Estimates for ideal, clean interfaces

Compound  Theory  Remark  Work of separation [J/m²]
cubic TiRu (100) grown on tetragonal W5Si3 (100)  ML-predicted r2SCAN+rVV10  -  3.7
Fm-3m PtIn2(110) on R-3m Sr3V2O8(01-12)  ML-predicted r2SCAN+rVV10  this method failed a lab check: work of separation  0.65
tetragonal HfH2 (101) grown on tetragonal CuGaSe2 (103)  ML-predicted r2SCAN+rVV10  this method failed a lab check: work of separation  1.46
tetragonal TiAl3 (101) grown on rhombohedral BaGeF6 (01-12)  ML-predicted r2SCAN+rVV10  this method failed a lab check: work of separation  1.14
cubic Ca (100) grown on cubic LaRh2 (111)  ML-predicted r2SCAN+rVV10  -  1.91
monoclinic Ni3Sn4 (001) grown on B2 ErMg (100)  ML-predicted r2SCAN+rVV10  -  2.77
orthorhombic Nb2C (100) grown on trigonal CdAs2O6 (10-10)  ML-predicted r2SCAN+rVV10  this method failed a lab check: work of separation  4.28
tetragonal Ir3Si (110) grown on Heusler Co2FeSi (110)  ML-predicted r2SCAN+rVV10  -  5.14
cubic Ba3SnO (110) grown on orthorhombic NdGaO3 (100)  ML-predicted r2SCAN+rVV10  this method failed a lab check: work of separation  1.07
cubic ZrOS (110) grown on cubic ScAuSn (110)  ML-predicted r2SCAN+rVV10  -  1.37
P4/mmm BaNb7O9(001) on P6/mmm CoSn(10-10)  ML-predicted r2SCAN+rVV10  -  1.26
Fd-3m LuIr2(110) on Fd-3m ZrW2(110)  ML-predicted r2SCAN+rVV10  -  6.21
tetragonal Hf3Ge (100) grown on chalcopyrite CaGeN2 (001)  ML-predicted r2SCAN+rVV10  this method failed a lab check: work of separation  3.3
cubic CaSe (100) grown on hexagonal K3As (0001)  ML-predicted r2SCAN+rVV10  -  0.3
bcc Cr (111) grown on tetragonal ZrO2 (101)  ML-predicted r2SCAN+rVV10  this method failed a lab check: work of separation  1.71
tetragonal TiAl (101) grown on tetragonal NbP (001)  ML-predicted r2SCAN+rVV10  -  4.02
orthorhombic ZrSi (010) grown on tetragonal CoPt (001)  ML-predicted r2SCAN+rVV10  -  5.47
fcc Cu (100) grown on cubic AlAs (110)  ML-predicted r2SCAN+rVV10  this method failed a lab check: work of separation  1.68
hexagonal Sc5Ge3 (10-10) grown on tetragonal TiH2 (101)  ML-predicted r2SCAN+rVV10  -  2.15
hexagonal CdS (0001)A grown on InSe (0001) [P6_3/mmc]  ML-predicted r2SCAN+rVV10  -  0.27
Ta (110)/lithiophosphate-type Li3PO4 (110) stack  ML-predicted r2SCAN+rVV10  this method failed a lab check: a work of adhesion's change between two substrates  0.84
Ni(111) on Ti-ended Ti5Si3(10−11) (Mn5Si3 structure)  ML-predicted r2SCAN+rVV10  this method has passed no lab check, and failed one on pairs that react  4.28
tetragonal WB (001) grown on defect chalcopyrite ZnIn2Te4 (100)  ML-predicted r2SCAN+rVV10  this method failed a lab check: work of separation  1.14
Fddd Sc2Se3(001) on Fm-3m Mg2Si(110)  ML-predicted r2SCAN+rVV10  -  0.79